Predictions of a model fitted to DFT for known or invented materials:

a bilayer of In2Te3 was studied in ML-r2SCAN+rVV10 (remark: this method failed a lab check), where its work of separation equals 0.263 J/m².
bilayer Bi2Te2Se was studied in ML-r2SCAN+rVV10 (remark: this method failed a lab check), where its work of separation equals 0.294 J/m².
a bilayer of Nb2CuSe4 was studied in ML-r2SCAN+rVV10 (remark: this method failed a lab check), where its work of separation equals 0.402 J/m².
a bilayer of V2Se was studied in ML-r2SCAN+rVV10 (remark: this method failed a lab check), where its work of separation equals 0.489 J/m².
a bilayer of Nb2SiTe4 was studied in ML-r2SCAN+rVV10 (remark: this method failed a lab check), where its work of separation equals 0.327 J/m².
Within ML-r2SCAN+rVV10, bilayer TaNi2TeSe (remark: this method failed a lab check) is found to have a work of separation of 0.366 J/m².
Within ML-r2SCAN+rVV10, a bilayer of GeTeS (remark: this method failed a lab check) is found to have a work of separation of 0.265 J/m².
bilayer AlS was studied in ML-r2SCAN+rVV10 (remark: this method failed a lab check), where its work of separation equals 0.225 J/m².
a bilayer of NbOCl2 was studied in ML-r2SCAN+rVV10 (remark: this method failed a lab check), where its work of separation equals 0.218 J/m².
Within ML-r2SCAN+rVV10, a bilayer of PbSn2Te4 (remark: this method failed a lab check) is found to have a work of separation of 0.355 J/m².
a bilayer of ZnMoSeO6 was studied in ML-r2SCAN+rVV10 (remark: this method failed a lab check), where its work of separation equals 0.502 J/m².
a bilayer of ZnAl2Se4 was studied in ML-r2SCAN+rVV10 (remark: this method failed a lab check), where its work of separation equals 0.323 J/m².
bilayer NbFeS4 was studied in ML-r2SCAN+rVV10 (remark: this method failed a lab check), where its work of separation equals 0.353 J/m².
a bilayer of RuOCl2 was studied in ML-r2SCAN+rVV10 (remark: this method failed a lab check), where its work of separation equals 0.270 J/m².
Within ML-r2SCAN+rVV10, bilayer Li2SeS3 (remark: this method failed a lab check) is found to have a work of separation of 0.281 J/m².
a bilayer of SbAsO4 was studied in ML-r2SCAN+rVV10 (remark: this method failed a lab check), where its work of separation equals 0.436 J/m².
Within ML-r2SCAN+rVV10, a bilayer of MgBr2 (remark: this method failed a lab check) is found to have a work of separation of 0.175 J/m².
Within ML-r2SCAN+rVV10, a bilayer of HgCdAsCl (remark: this method failed a lab check) is found to have a work of separation of 0.368 J/m².
Within ML-r2SCAN+rVV10, a bilayer of FeCoSe4 (remark: this method failed a lab check) is found to have a work of separation of 0.567 J/m².
a bilayer of CuBr(SH) was studied in ML-r2SCAN+rVV10 (remark: this method failed a lab check), where its work of separation equals 0.276 J/m².
Within ML-r2SCAN+rVV10, bilayer As4Te3Se3 (remark: this method failed a lab check) is found to have a work of separation of 0.332 J/m².
Within ML-r2SCAN+rVV10, a bilayer of CrAg2S4 (remark: this method failed a lab check) is found to have a work of separation of 0.306 J/m².
Within ML-r2SCAN+rVV10, a bilayer of Bi2S3 (remark: this method failed a lab check) is found to have a work of separation of 0.271 J/m².
a bilayer of VSe2Br2 was studied in ML-r2SCAN+rVV10 (remark: this method failed a lab check), where its work of separation equals 0.229 J/m².
Within ML-r2SCAN+rVV10, a bilayer of NbRuTe4 (remark: this method failed a lab check) is found to have a work of separation of 0.372 J/m².
Within ML-r2SCAN+rVV10, bilayer PbO (remark: this method failed a lab check) is found to have a work of separation of 0.352 J/m².
Within ML-r2SCAN+rVV10, a bilayer of YGaI (remark: this method failed a lab check) is found to have a work of separation of 0.236 J/m².
Within ML-r2SCAN+rVV10, bilayer YCl3 (remark: this method failed a lab check) is found to have a work of separation of 0.149 J/m².
Within ML-r2SCAN+rVV10, a bilayer of VTe2 (remark: this method failed a lab check) is found to have a work of separation of 0.361 J/m².
a bilayer of GaBr3 was studied in ML-r2SCAN+rVV10 (remark: this method failed a lab check), where its work of separation equals 0.170 J/m².
Within ML-r2SCAN+rVV10, bilayer SnBi2Te4 (remark: this method failed a lab check) is found to have a work of separation of 0.310 J/m².
bilayer LiW2O2Cl6 was studied in ML-r2SCAN+rVV10 (remark: this method failed a lab check), where its work of separation equals 0.234 J/m².